Estimated by a model fitted to DFT

compound, space group, case, theory, remark, result
TiO2, -, "diffusing Mo interstitials [+6], anatase", ML-predicted r2SCAN, -, migration energy 2.31 eV
monoclinic Ga2O3, -, nearest-neighbor pair of a Se atom occupying an O site and a C atom occupying a Ga site, surrogate HSE06, -, binding energy (attraction positive) for C_Ga(+1) + Se_O(+2) → C_Ga–Se_O(+3) 0.89 eV
tungstenite (WS2), P63/mmc, Zn on W's site next to interstitial Ni, ML-estimated HSE06, -, fixed-charge binding energy for Zn_W(-1) + Ni_i(+1) → Zn_W–Ni_i(0) 1.15 eV
"hafnon, HfSiO4", -, vacancy-assisted Te on O sites (with V_O) in the 0 charge state, surrogate r2SCAN, -, migration barrier 4.51 eV
zinc-blende GaAs, -, C on the Ga sublattice in the first coordination shell of Mg at a site normally held by Ga, ML-predicted HSE06, -, complex binding energy for total charge 0 0.52 eV
HfZrO4, Pc, "In on Hf's site next to a vacancy of Hf, an ordered alloy", estimated HSE06, -, binding energy of the complex formed via In_Hf(-1) + v_Hf(0) → In_Hf–v_Hf(-1) 0.42 eV
monoclinic HfO2, -, complex of a C_i interstitial and interstitial H, surrogate HSE06, shallow levels aren't counted, "+1/-1 level, VBM-referenced 3.12 eV"
zinc-blende SiGe, F-43m, "Ca substituting for Si in the first coordination shell of F at a site normally held by Ge, an ordered alloy", ML-estimated HSE06, -, complex binding energy with E_F at the valence band's top 2.82 eV